Surrogate-model predictions

surrogate r2SCAN+rVV10 gives a CsCl-type ErMg(110)/tetragonal CuGaS$_{2}$(101) stack (remark: this method failed a lab check: work of separation) a work of interfacial separation of 2.39 J m-2.
surrogate r2SCAN+rVV10 predicts that Fe(110)/Ca-terminated CaTiO$_{3}$(010) (orthorhombic perovskite structure) (remark: this method failed a lab check: a work of adhesion's change between two substrates) has a work of separation (WoS) of 1.37 J m-2.
surrogate r2SCAN+rVV10 gives a cubic LaSe(100)/cubic Pd$_{13}$Te$_{3}$(100) stack a work of interfacial separation of 2.42 J m-2.
surrogate r2SCAN+rVV10 predicts that a cubic TbHg(110)/cubic LaAlO$_{3}$(110) stack (remark: this method failed a lab check: work of separation) has a work of interfacial separation of 1.96 J m-2.
surrogate r2SCAN+rVV10 gives a hexagonal NiAs(10$\bar{1}$1)/hexagonal Nb$_{2}$GaC(0001) stack a work of interfacial separation of 4.19 J m-2.
surrogate r2SCAN+rVV10 gives a cubic Mo$_{3}$Ge(111)/cubic LaH$_{2}$(111) stack a work of interfacial separation of 2.73 J m-2.
surrogate r2SCAN+rVV10 gives Pm-3m LaPb3(100) on F-43m BAs(110) (remark: this method failed a lab check: work of separation) a work of interfacial separation of 1.31 J m-2.
surrogate r2SCAN+rVV10 gives a monoclinic TaSb$_{2}$(10$\bar{1}$)/bct In(110) stack a work of interfacial separation of 0.99 J m-2.
surrogate r2SCAN+rVV10 predicts that P4/mmm TiAl(110) on Fd-3m Si(111) (remark: this method failed a lab check: work of separation) has a work of interfacial separation of 2.77 J m-2.
surrogate r2SCAN+rVV10 predicts that P-421c Pd4S(001) on Pm-3n Nb3Te(100) has a work of interfacial separation of 4.7 J m-2.
surrogate r2SCAN+rVV10 gives a TiAl3-type NbGa$_{3}$(101)/high-temperature BaGeO$_{3}$(001) stack (remark: this method failed a lab check: work of separation) a work of interfacial separation of 0.81 J m-2.
surrogate r2SCAN+rVV10 predicts that Ni(001)/Na$_{2}$O(111) (antifluorite structure) (remark: this method failed a lab check: a work of adhesion's change between two substrates) has a work of separation (WoS) of 0.68 J m-2.
surrogate r2SCAN+rVV10 predicts that a cubic AuZn(111)/rhombohedral NiTiO$_{3}$(0001) stack (remark: this method failed a lab check: work of separation) has a work of interfacial separation of 1.55 J m-2.
surrogate r2SCAN+rVV10 gives a rutile-type RuO$_{2}$(110)/orthorhombic Cr$_{3}$C$_{2}$(001) stack a work of interfacial separation of 3.84 J m-2.
surrogate r2SCAN+rVV10 predicts that a cubic CeO$_{2}$(111)/SiO$_{2}$(110) [I$\bar{4}$2d] stack has a work of interfacial separation of 2.08 J m-2.
surrogate r2SCAN+rVV10 predicts that a hexagonal Be(0001)/cubic SrO(100) stack (remark: this method failed a lab check: work of separation) has a work of interfacial separation of 0.72 J m-2.
surrogate r2SCAN+rVV10 predicts that a cubic MgS(100)/cubic CaS(100) stack has a work of interfacial separation of 0.36 J m-2.
surrogate r2SCAN+rVV10 gives a cubic Sr$_{3}$SnO(100)/orthorhombic Si$_{2}$CN$_{4}$(100) stack (remark: this method failed a lab check: work of separation) a work of interfacial separation of 1.84 J m-2.
surrogate r2SCAN+rVV10 predicts that an orthorhombic Cu$_{3}$Ge(100)/cementite-type Cr$_{3}$C(010) stack has a work of interfacial separation of 4.43 J m-2.
surrogate r2SCAN+rVV10 gives I4/m Ti5Se4(110) on Fm-3m Co2FeAl(110) a work of interfacial separation of 1.99 J m-2.
surrogate r2SCAN+rVV10 predicts that a fcc Cu(111)/tetragonal Ag$_{4}$SiO$_{4}$(101) stack (remark: this method failed a lab check: work of separation) has a work of interfacial separation of 1.91 J m-2.
surrogate r2SCAN+rVV10 gives P6/mmm NbAu2(10-11) on I4/mcm V5Si3(101) a work of interfacial separation of 3.52 J m-2.
surrogate r2SCAN+rVV10 predicts that a tetragonal TiAl(101)/hexagonal WC(10$\bar{1}$1) stack has a work of interfacial separation of 4.35 J m-2.
surrogate r2SCAN+rVV10 predicts that P63/mcm Zr5Si3(10-11) on P4/mmm MnGa(001) has a work of interfacial separation of 3.22 J m-2.
surrogate r2SCAN+rVV10 gives In(101)/BaO(001) (rock salt structure) (remark: this method failed a lab check: a work of adhesion's change between two substrates) a work of separation (WoS) of 0.74 J m-2.
surrogate r2SCAN+rVV10 predicts that F-43m InP(111)B on P-421m BaSe3(100) has a work of interfacial separation of 1.3 J m-2.
surrogate r2SCAN+rVV10 predicts that P-6m2 ZrTe(10-11) on Ibam SiS2(010) (remark: this method failed a lab check: work of separation) has a work of interfacial separation of 0.96 J m-2.
surrogate r2SCAN+rVV10 predicts that a hexagonal WC(10$\bar{1}$0)/cubic LuS(100) stack has a work of interfacial separation of 3.18 J m-2.
surrogate r2SCAN+rVV10 gives a body-centered cubic Li(100)/H-phase Ti$_{2}$AlN(0001) stack a work of interfacial separation of 2.05 J m-2.
surrogate r2SCAN+rVV10 predicts that a face-centered cubic Au(111)/hcp Er(0001) stack has a work of interfacial separation of 3.66 J m-2.
surrogate r2SCAN+rVV10 predicts that a cubic Mg$_{3}$NF$_{3}$(100)/tetragonal LaOCl(001) stack has a work of interfacial separation of 0.53 J m-2.
surrogate r2SCAN+rVV10 gives Pm-3m ScPd3(100) on I-4 Cu2ZnSnS4(100) (remark: this method failed a lab check: work of separation) a work of interfacial separation of 2.31 J m-2.